A fitted model's guesses

ML-HSE06 with spin–orbit coupling run on interface of InGaSb (In content 37.5%) with AlAsSb (Sb content 87.5%), pseudomorphic on InAs(001) (remark: this method failed a lab check) finished: conduction band lineup (AlAs0.125Sb0.875 measured from In0.375Ga0.625Sb) = 0.49 eV
ML-HSE06 with spin–orbit coupling run on interface of AlAsSb (Sb content 6.25%) with SiGe (Ge content 53.125%), pseudomorphic on Al0.375Ga0.625P(001) (remark: this method failed a lab check) finished: conduction band lineup (Si0.46875Ge0.53125 measured from AlAs0.9375Sb0.0625) = 0.23 eV
ML-HSE06 with spin–orbit coupling run on interface of GaAsP (P content 81.25%) with GaAsP (P content 43.75%), pseudomorphic on GaP(001) (remark: this method failed a lab check) finished: conduction band lineup (GaAs0.5625P0.4375 measured from GaAs0.1875P0.8125) = -0.01 eV
ML-HSE06 with spin–orbit coupling run on Ge/In0.5625Al0.0625Ga0.375P on GaAs(001) (remark: this method failed a lab check) finished: conduction band lineup (In0.5625Al0.0625Ga0.375P measured from Ge) = 0.18 eV
ML-HSE06 with spin–orbit coupling run on interface of GaSb with InAsSb (Sb content 12.5%), pseudomorphic on GaAs(001) (remark: this method failed a lab check) finished: conduction band lineup (InAs0.875Sb0.125 measured from GaSb) = -0.72 eV
ML-HSE06 with spin–orbit coupling run on interface of SiGe (Ge content 56.25%) with GeSn (Sn content 12.5%), pseudomorphic on Ge(001) (remark: this method failed a lab check) finished: conduction band lineup (Ge0.875Sn0.125 measured from Si0.4375Ge0.5625) = 0.21 eV
ML-HSE06 with spin–orbit coupling run on interface of AlAsP (P content 12.5%) with GaAs, pseudomorphic on Ge(110) (remark: this method failed a lab check) finished: conduction band lineup (GaAs measured from AlAs0.875P0.125) = -0.04 eV
ML-HSE06 with spin–orbit coupling run on interface of In0.8125Al0.1875As0.6875P0.3125 with Hg0.125Mg0.875S0.625Te0.375, pseudomorphic on InP(001) (remark: this method failed a lab check) finished: conduction band lineup (Hg0.125Mg0.875S0.625Te0.375 measured from In0.8125Al0.1875As0.6875P0.3125) = 0.53 eV
ML-HSE06 with spin–orbit coupling run on interface of GaAs with Hg0.4375Zn0.5625S0.4375Se0.5625, pseudomorphic on GaP(110) (remark: this method failed a lab check) finished: conduction band lineup (Hg0.4375Zn0.5625S0.4375Se0.5625 measured from GaAs) = -0.66 eV
ML-HSE06 with spin–orbit coupling run on interface of InPSb (Sb content 43.75%) with AlAsSb (Sb content 50%), pseudomorphic on GaSb(001) (remark: this method failed a lab check) finished: conduction band lineup (AlAs0.5Sb0.5 measured from InP0.5625Sb0.4375) = 0.58 eV
ML-HSE06 with spin–orbit coupling run on interface of In0.5625Al0.0625Ga0.375As with InAsP (P content 87.5%), pseudomorphic on InSb(001) (remark: this method failed a lab check) finished: conduction band lineup (InAs0.125P0.875 measured from In0.5625Al0.0625Ga0.375As) = 0.33 eV
ML-HSE06 with spin–orbit coupling run on interface of GaN with InAs, pseudomorphic on GaN(0001) (remark: this method failed a lab check) finished: conduction band lineup (InAs measured from GaN) = -0.90 eV
ML-HSE06 with spin–orbit coupling run on interface of GaAs with ZnMgS (Zn content 43.75%), pseudomorphic on GaAs(001) (remark: this method failed a lab check) finished: conduction band lineup (Zn0.4375Mg0.5625S measured from GaAs) = 0.36 eV
ML-HSE06 with spin–orbit coupling run on interface of ZnMgSe (Zn content 81.25%) with InAlAs (In content 18.75%), pseudomorphic on GaAs(110) (remark: this method failed a lab check) finished: conduction band lineup (In0.1875Al0.8125As measured from Zn0.8125Mg0.1875Se) = 0.09 eV
ML-HSE06 with spin–orbit coupling run on interface of SiGe (Ge content 96.875%) with SiGe (Ge content 68.75%), pseudomorphic on GaAs(110) (remark: this method failed a lab check) finished: conduction band lineup (Si0.3125Ge0.6875 measured from Si0.03125Ge0.96875) = -0.03 eV
ML-HSE06 with spin–orbit coupling run on In0.9375Ga0.0625As/AlAs0.6875P0.3125 on InAs0.25P0.75(001) (remark: this method failed a lab check) finished: conduction band lineup (AlAs0.6875P0.3125 measured from In0.9375Ga0.0625As) = 0.66 eV
ML-HSE06 with spin–orbit coupling run on interface of In0.25Ga0.75As0.625P0.375 with AlGaAs (Al content 87.5%), pseudomorphic on GaAs(110) (remark: this method failed a lab check) finished: conduction band lineup (Al0.875Ga0.125As measured from In0.25Ga0.75As0.625P0.375) = 0.17 eV
ML-HSE06 with spin–orbit coupling run on interface of InGaAs (In content 43.75%) with In0.125Al0.8125Ga0.0625Sb, pseudomorphic on GaSb(001) (remark: this method failed a lab check) finished: conduction band lineup (In0.125Al0.8125Ga0.0625Sb measured from In0.4375Ga0.5625As) = 1.31 eV
ML-HSE06 with spin–orbit coupling run on interface of GaAsP (P content 87.5%) with Al0.875Ga0.125As0.8125P0.1875, pseudomorphic on AlP0.8125Sb0.1875(001) (remark: this method failed a lab check) finished: conduction band lineup (Al0.875Ga0.125As0.8125P0.1875 measured from GaAs0.125P0.875) = -0.11 eV
ML-HSE06 with spin–orbit coupling run on interface of In0.4375Al0.5Ga0.0625As with In0.125Al0.5625Ga0.3125As0.375Sb0.625, pseudomorphic on InP(001) (remark: this method failed a lab check) finished: conduction band lineup (In0.125Al0.5625Ga0.3125As0.375Sb0.625 measured from In0.4375Al0.5Ga0.0625As) = 0.53 eV
ML-HSE06 with spin–orbit coupling run on interface of CdMgS (Cd content 75%) with SiGe (Ge content 37.5%), pseudomorphic on Si0.25Ge0.75(001) (remark: this method failed a lab check) finished: conduction band lineup (Si0.625Ge0.375 measured from Cd0.75Mg0.25S) = 0.10 eV
ML-HSE06 with spin–orbit coupling run on interface of InGaAs (In content 50%) with GaP, pseudomorphic on AlAs(001) (remark: this method failed a lab check) finished: conduction band lineup (GaP measured from In0.5Ga0.5As) = 0.38 eV
ML-HSE06 with spin–orbit coupling run on interface of In0.125Al0.5Ga0.375Sb with GaAsSb (Sb content 50%), pseudomorphic on GaAs(001) (remark: this method failed a lab check) finished: conduction band lineup (GaAs0.5Sb0.5 measured from In0.125Al0.5Ga0.375Sb) = 0.18 eV
ML-HSE06 with spin–orbit coupling run on interface of ZnCdSe (Zn content 37.5%) with In0.5Al0.0625Ga0.4375As, pseudomorphic on InP(001) (remark: this method failed a lab check) finished: conduction band lineup (In0.5Al0.0625Ga0.4375As measured from Zn0.375Cd0.625Se) = -0.09 eV